* Ba2CaMgCu in I4mm: ML-r2SCAN localised surface plasmon Q factor (−ε$_{1}$/ε$_{2}$) for 633 nm light 1.06
* Ba10Sr6Cu3Si3Au7 in Cmm2: ML-r2SCAN localised surface plasmon Q factor (−ε$_{1}$/ε$_{2}$) for 633 nm light 0.27
* CaBi2Sb in P4/mmm: ML-r²SCAN+rVV10 localised surface plasmon Q factor (−ε$_{1}$/ε$_{2}$) for 633 nm light 1.15
* Zr2RuAl3 in P63/mmc: ML-r2SCAN localised surface plasmon Q factor (−ε$_{1}$/ε$_{2}$) for 633 nm light 0.03
* tetragonal In$_{4}$Cu$_{4}$Ba in P4$_{2}$/nmc, No. 137: ML-r2SCAN localised surface plasmon Q factor (−ε$_{1}$/ε$_{2}$) for 633 nm light 0.45
* rhombohedral Au$_{3}$YP in R3m, No. 160: ML-r2SCAN localised surface plasmon Q factor (−ε$_{1}$/ε$_{2}$) for 633 nm light 0.04
* monoclinic Cu$_{4}$PtSi in C2/m, No. 12: ML-r2SCAN localised surface plasmon Q factor (−ε$_{1}$/ε$_{2}$) for 633 nm light 0.72
* tetragonal ordered AgAl$_{0.2}$In$_{0.8}$ in P4/mmm, No. 123: ML-r2SCAN localised surface plasmon Q factor (−ε$_{1}$/ε$_{2}$) for 633 nm light 1.29
* tetragonal Nb$_{5}$Ga in P4$_{2}$/m, No. 84: ML-r2SCAN localised surface plasmon Q factor (−ε$_{1}$/ε$_{2}$) for 633 nm light 0.24
* rhombohedral NiPd$_{2}$Si$_{4}$ in R-3m, No. 166: ML-r2SCAN localised surface plasmon Q factor (−ε$_{1}$/ε$_{2}$) for 633 nm light 0.16
* monoclinic BaMg$_{12}$Si$_{2}$Sn$_{6}$ in Pm, No. 6: ML-r2SCAN localised surface plasmon Q factor (−ε$_{1}$/ε$_{2}$) for 633 nm light 0.00
* tetragonal Au$_{4}$IrRh$_{3}$Hf$_{2}$ in P-4m2, No. 115: ML-r2SCAN localised surface plasmon Q factor (−ε$_{1}$/ε$_{2}$) for 633 nm light 0.03
* Ru7Re6 in Ibam: ML-r2SCAN localised surface plasmon Q factor (−ε$_{1}$/ε$_{2}$) for 633 nm light 0.05
* rhombohedral Ge$_{5}$Al in R-3, No. 148: ML-r2SCAN localised surface plasmon Q factor (−ε$_{1}$/ε$_{2}$) for 633 nm light 0.04
* CuRh2Pt2 in Immm: ML-r2SCAN localised surface plasmon Q factor (−ε$_{1}$/ε$_{2}$) for 633 nm light 0.91
* AuSn2S in R-3m: ML-r²SCAN+rVV10 localised surface plasmon Q factor (−ε$_{1}$/ε$_{2}$) for 633 nm light 0.38
* rhombohedral Pt$_{3}$Ir$_{7}$Ni$_{2}$Fe$_{2}$In$_{3}$Sc$_{12}$ in R-3m, No. 166: ML-r2SCAN localised surface plasmon Q factor (−ε$_{1}$/ε$_{2}$) for 633 nm light 0.17
* cubic BiAg$_{3}$ in Pm-3m, No. 221: ML-r2SCAN localised surface plasmon Q factor (−ε$_{1}$/ε$_{2}$) for 633 nm light 0.46
* tetragonal Mn$_{5}$PdPt$_{4}$ in P4/mmm, No. 123: ML-r2SCAN localised surface plasmon Q factor (−ε$_{1}$/ε$_{2}$) for 633 nm light 0.02
* tetragonal Au$_{4}$Pt$_{5}$Ni$_{5}$Tm$_{4}$ in I4/mmm, No. 139: ML-r2SCAN localised surface plasmon Q factor (−ε$_{1}$/ε$_{2}$) for 633 nm light 0.14
* monoclinic MoNbTi in C2/m, No. 12: ML-r2SCAN localised surface plasmon Q factor (−ε$_{1}$/ε$_{2}$) for 633 nm light 0.13
* tetragonal Rh$_{3}$Cu$_{12}$GaAl$_{2}$ in I422, No. 97: ML-r2SCAN localised surface plasmon Q factor (−ε$_{1}$/ε$_{2}$) for 633 nm light 0.47
* YZn2 in Imma: ML-r2SCAN localised surface plasmon Q factor (−ε$_{1}$/ε$_{2}$) for 633 nm light 0.51
* orthorhombic Ir$_{2}$Ag$_{5}$Sr in Immm, No. 71: ML-r2SCAN localised surface plasmon Q factor (−ε$_{1}$/ε$_{2}$) for 633 nm light 0.26